Mg2CrWO6 in P21/c by ML-r2SCAN+U → m_e* 1.37 m_e
LaPd5InP2 in P-3m1, #164, point defect V_{La}^{0}, lanthanum-rich environment by ML-r²SCAN → ΔE_f 4.47 eV
monocalcium aluminate in Fd-3m, #227 by ML-r²SCAN → r2SCAN high-frequency relative permittivity 3.14
crystalline Ti3MoN4 on top of a-HfSiO4, with 4.5 O/nm² at the interface by ML-r²SCAN (remark: a learned potential made the glass; this method failed a lab check) → effective work function 5.49 eV
Mg2AlCr4Te2Pd in I-42d, #122 by ML-r²SCAN → incompressibility 71 GPa
Bi4Ta2O11 in P-1, #2, point defect W_{Ta} by ML-r2SCAN with HSE06 band edges (remark: further charges may be stable) → (+/0) thermodynamic transition level above the valence band edge 3.02 eV
NaTaO3–Ba0.5Pb0.5Hf0.25Ge0.75O3 heterointerface on a (001) BiAl0.5Sc0.5O3 substrate by an ML model of a dielectric-dependent hybrid+SOC (remark: this method failed a lab check) → conduction-band edge of the second layer above that of the first layer -0.18 eV
In4As3P in Pmm2, #25, point defect Mg_{In} by ML-HSE06 (remark: further charges may be stable) → (0/−) thermodynamic transition level above the valence band edge 0.02 eV